At the ML-r2SCAN level, the crystalline Mo3Mg–a-ZrO2 interface (remark: a learned potential made the glass) shows an unrelaxed work of adhesion of 2.7 J m⁻². According to ML-r2SCAN, the W3Tl–a-ZrO2 interface (remark: a learned potential made the glass) has an unrelaxed work of adhesion of 0.9 J m⁻².